Estimates, from a fitted model

# ML-estimated melting point [K]; ML-estimated incompressibility [GPa]
tantalum gallium cobalt oxide (TaGa3Co3O10) 1787, 190
cesium terbium iron oxide (Cs12TbFe7O18) 1327, 46.0
calcium diboride (P6_3/mmc, #194) 2142, 118
calcium strontium fluoride (Ca0.42Sr0.58F2) 1562, 72
copper iron europium sulfide (Cu2FeEuS4) 1258, 69
RbLi2H3O3 684, 23.1
platinum dibromide 677, 18.6
intermetallic Al3Fe2 1482, 135